Estimates from a network trained on simulations for materials that may not exist:

* RbNiBr3 (space group P63/mmc), at 300 K: ML-r²SCAN+U+rVV10 lattice thermal conductivity κ$_l$ in the absence of isotopic disorder 0.97 W/(m·K)
* tetragonal ZnAu$_2$O$_4$ (space group No. 141), calculated at 300 K: ML-r²SCAN lattice thermal conductivity κ$_l$ in the absence of isotopic disorder 13.6 W/(m·K)